Values estimated by a neural network for materials that may not exist (not first-principles results):

When Co1 Mn3 V2 in P4/mmm is calculated with ML-r2SCAN, the elastic constant (C66) is 102 GPa.
We ran ML-r2SCAN on Li3La3Te2O12 in Ia-3d and found that its density is 5.7 g/cm³.
When Al(111) deposited on Ta2C(0001), lattice match 2 is calculated with ML-r2SCAN+rVV10, the contact potential is -0.9 eV.
We ran ML-r2SCAN+rVV10 on SnTa2S6 in C2/m and found that its width of hyperbolic range is 0.33 eV.
We ran ML-r2SCAN on Ir3 Mn2 S3 Sn1 Te6 in P4mm and found that its Debye temperature of the mean phonon frequency is 301 K.
We ran ML-r2SCAN on Hg3TiS6 in R3 (at 300 K) and found that its frequency below which heat is carried (50%) is 24 cm-1.
When Ag1 Be3 Cu5 Re1 in P4mm is calculated with ML-r2SCAN, the resistivity times mean free path along best axis is 9 ×10⁻¹⁶ Ω m².
When Sb2O5 (antimony(V) oxide) in Cmcm is calculated with ML-r2SCAN, the highest polar longitudinal frequency is 886 cm-1.
We ran ML-r2SCAN, of the electrons alone, at long wavelengths on O11 Te2 V2 in P-1 and found that its refractive index is 2.2.
When C2H5N11O2 in P-1 is calculated with ML-r2SCAN, the r2SCAN gap without the coupling is 3.1 eV.
We ran ML-r2SCAN+rVV10 shifted to the HSE06 gap on As1 Ba1 Bi1 Ca2 in P4mm and found that its efficiency of an ideal solar cell 0.5 μm thick by direct absorption is 22 %.
We ran ML-r2SCAN+rVV10 on Ag2 Mn1 Sn1 Te4 in I-42m and found that its isochoric specific heat at 298 K is 0.22 J/(g K).
We ran ML-r2SCAN on Au2 Dy3 Ru2 Tb3 in Amm2 and found that its reflectance (650 nm) is 57 %.
When La3Au2Ge2 in C2/m is calculated with ML-r2SCAN, the reflectance (dip in reflectance) is 42 %.
When Mn (manganese metal) in Immm is calculated with ML-r2SCAN, the mean interband ε2 from 800 to 2500 nm is 26.
When Ag2 Mg4 O25 Pt1 W6 in P2/m (temperature: 300 K) is calculated with ML-r2SCAN, the frequency below which heat is carried (50%) is 54 cm-1.
We ran ML-r2SCAN+rVV10 shifted to the HSE06 gap on AlSnPS in P3m1 and found that its birefringence at long wavelengths is 0.22.
We ran ML-r2SCAN with HSE06 band edges on interstitial O in Ba2WRe2O12 in C2/c (in the growth that favours it most) (remark: further charges may be stable) and found that its formation energy with Fermi level at valence band top (charge +1) is 0.8 eV.
We ran ML-r2SCAN on Co4 Sc1 Y1 Zr4 in Pmma and found that its net moment is 0.00 μB per atom.
We ran ML-r2SCAN+rVV10 with HSE06 band edges on vanadium replacing Sc in Ag1 Sc1 Te2 in P-42_1m (growth conditions most conducive to defect formation) (remark: further charges may be stable) and found that its formation energy with Fermi level at valence band top (charge -1) is 0.9 eV.
We ran ML-r2SCAN with spin–orbit coupling on Mn2TeS in Pmn21 and found that its r2SCAN gap with the coupling is 1.4 eV.
When LiCo3Ga4 in P42/mmc is calculated with ML-r2SCAN, the unscreened plasma energy of free electrons is 3.6 eV.
When Fe2 Ir2 Mo7 Ta12 Zr2 in I4/mmm is calculated with ML-r2SCAN, the wavelength (dip in reflectance) is 466 nm.
When Cu1 La1 Se1 Te1 in Pnnm is calculated with ML-GW (G0W0 from r2SCAN), the estimated least direct gap with spin-orbit coupling is 1.0 eV.
We ran ML-r2SCAN on Zn4Ti3Ge3O16 in P-1 and found that its cohesive energy with spin-orbit coupling is 5.2 eV/atom.
We ran ML-r2SCAN on Al1 I1 Ni1 O6 in P-31c and found that its density is 5.5 g/cm³.
We ran ML-r2SCAN+U on F6 Fe1 Hg1 Mg1 in C2 and found that its estimated least direct gap slope with log volume is -0.7 eV.
When C10H20MoN2O2 in P-1 is calculated with ML-r2SCAN+rVV10, the electron density of states mass is 13 m_e.
We ran ML-HSE06 on Be2GeON2 in Cc and found that its birefringence is 0.06.
When Cr1 Cs1 Na1 O4 in P2_1/c is calculated with ML-r2SCAN shifted to the HSE06 gap, the birefringence at 589 nm is 0.014.
When Sr3SnO(100) deposited on CoPt(001) is calculated with ML-r2SCAN+rVV10, the contact potential is -2.2 eV.
We ran ML-r2SCAN+U on Ir1 Ni1 O6 Te1 in P4/m and found that its distance to the next conduction band of its spin is 0.0 eV.